Surrogate-model predictions

{"compound": "Pna2₁ MgGeN₂(100)/R-3m Cs₂O(10-14) interface", "method": "ML-estimated r2SCAN+rVV10", "work of separation [J/m2]": 0.94}
{"compound": "Pm-3m Fe4N(110) on Pnma Ni2Si(100)", "method": "ML-estimated r2SCAN+rVV10", "work of separation [J/m2]": 4.82}
{"compound": "P6/mmm MgB₂(10-10)/Pna2₁ MgSiN₂(010) interface", "method": "ML-estimated r2SCAN+rVV10", "remark": "this method failed a lab check: work of separation", "work of separation [J/m2]": 2.35}
{"compound": "F-43m NbFeSb(110)/P3₁21 BaZnO₂(01-12) interface", "method": "ML-estimated r2SCAN+rVV10", "work of separation [J/m2]": 2.03}
{"compound": "Fm-3m Rh(111)/R-3c Ga₂O₃(01-12) interface", "method": "ML-estimated r2SCAN+rVV10", "remark": "this method failed a lab check: work of separation", "work of separation [J/m2]": 1.86}
{"compound": "Cr(110)/HfGeO₄(001) (scheelite type) interface", "method": "ML-estimated r2SCAN+rVV10", "remark": "this method failed a lab check: a work of adhesion's change between two substrates", "work of separation [J/m2]": 2.53}
{"compound": "P63/mmc Zr2N2S(0001) on P21/m V2O5(001)", "method": "ML-estimated r2SCAN+rVV10", "work of separation [J/m2]": 0.79}
{"compound": "F-43m BeTe(110)/R-3m CdCl₂(0001) interface", "method": "ML-estimated r2SCAN+rVV10", "work of separation [J/m2]": 0.17}
{"compound": "I4/mmm SrGa4(103) on Pbcn Rh2O3(010)", "method": "ML-estimated r2SCAN+rVV10", "remark": "this method failed a lab check: work of separation", "work of separation [J/m2]": 2.56}
{"compound": "P-3c1 Mg4Nb2O9(0001) on Pnma SrCaSi(100)", "method": "ML-estimated r2SCAN+rVV10", "work of separation [J/m2]": 1.68}
{"compound": "Pm-3m ScPt3(111) on R-3m Ba3As2O8(0001)", "method": "ML-estimated r2SCAN+rVV10", "remark": "this method failed a lab check: work of separation", "work of separation [J/m2]": 0.99}
{"compound": "Pm-3n V₃Sb(110)/Pnma Ca₃AsN(100) interface", "method": "ML-estimated r2SCAN+rVV10", "remark": "this method failed a lab check: work of separation", "work of separation [J/m2]": 2.74}
{"compound": "Pm-3m TiRu(111)/Pm-3m TiRe(111) interface", "method": "ML-estimated r2SCAN+rVV10", "work of separation [J/m2]": 7.18}
{"compound": "P6₃mc MoN(10-10)/P4₂/ncm AuBr(001) interface", "method": "ML-estimated r2SCAN+rVV10", "remark": "this method failed a lab check: work of separation", "work of separation [J/m2]": 0.7}
{"compound": "Fm-3m YB12(110) on Fm-3m NiSi2(110)", "method": "ML-estimated r2SCAN+rVV10", "work of separation [J/m2]": 3.33}
{"compound": "R-3m LiPb(11-20)/Pm-3m KZnF₃(110) interface", "method": "ML-estimated r2SCAN+rVV10", "remark": "this method failed a lab check: work of separation", "work of separation [J/m2]": 0.74}
{"compound": "P6₃/mmc Zr(0001)/Im-3m Ta(111) interface", "method": "ML-estimated r2SCAN+rVV10", "work of separation [J/m2]": 4.28}
{"compound": "I4₁/amd YSi₂(001)/Pbam Ru₅Si₃(100) interface", "method": "ML-estimated r2SCAN+rVV10", "work of separation [J/m2]": 4.52}
{"compound": "Fm-3m MgO(100) on P-3m1 Mg3Nb6O11(0001)", "method": "ML-estimated r2SCAN+rVV10", "work of separation [J/m2]": 0.95}
{"compound": "Fm-3m Ni(111) on P63/mmc Pm(0001)", "method": "ML-estimated r2SCAN+rVV10", "work of separation [J/m2]": 3.58}
{"compound": "Fm-3m YSb(100)/I-4 Ni₃P(110) interface", "method": "ML-estimated r2SCAN+rVV10", "work of separation [J/m2]": 1.7}
{"compound": "P6/mmm ThIr₅(0001)/Fm-3m Au(100) interface", "method": "ML-estimated r2SCAN+rVV10", "work of separation [J/m2]": 3.43}
{"compound": "I-42m Cu₂CdGeTe₄(001)/F-43m ZnTe(100) interface", "method": "ML-estimated r2SCAN+rVV10", "work of separation [J/m2]": 0.71}
{"compound": "P6₃/mmc Zn(0001)/P6/mmm ThIr₅(10-10) interface", "method": "ML-estimated r2SCAN+rVV10", "work of separation [J/m2]": 3.49}